Surrogate-model predictions

cubic ScPt3(110)/wurtz-stannite AgCd2GaS4(100); ML-r2SCAN+rVV10 (remark: this method failed a lab check: work of separation); work of separation: 2.13 J/m²
cubic BaZrO3(100)/body-centered cubic Ag3PO4(100); ML-r2SCAN+rVV10; work of separation: 1.63 J/m²
NaCl-type NaI(110)/half-Heusler ZrCoBi(110); ML-r2SCAN+rVV10; work of separation: 1.06 J/m²
hexagonal Zn(0001)/monoclinic InTaO4(010); ML-r2SCAN+rVV10 (remark: this method failed a lab check: work of separation); work of separation: 0.9 J/m²
hcp Er(0001)/α-CaF2(110); ML-r2SCAN+rVV10 (remark: this method failed a lab check: work of separation); work of separation: 0.9 J/m²
cubic ZrC(100)/L12 ScRh3(111); ML-r2SCAN+rVV10; work of separation: 2.95 J/m²
Im-3m Ta(100) on I41md NbP(101); ML-r2SCAN+rVV10; work of separation: 4.6 J/m²
Imm2 Cu2GeTe3(010) on Cmcm SnSe(010); ML-r2SCAN+rVV10 (remark: this method failed a lab check: work of separation); work of separation: 0.37 J/m²
tetragonal VNi3(101)/orthorhombic Sr2PdO3(001); ML-r2SCAN+rVV10 (remark: this method failed a lab check: work of separation); work of separation: 2.83 J/m²
Fm-3m YSe(100) on P-3m1 Nd2O2Se(0001); ML-r2SCAN+rVV10 (remark: this method failed a lab check: work of separation); work of separation: 0.92 J/m²
rhombohedral MoB2(10-14)/CrB-type NiB(110); ML-r2SCAN+rVV10; work of separation: 4.1 J/m²
Pm-3m Ni3Si(100) on I4/mmm In(001); ML-r2SCAN+rVV10; work of separation: 3.33 J/m²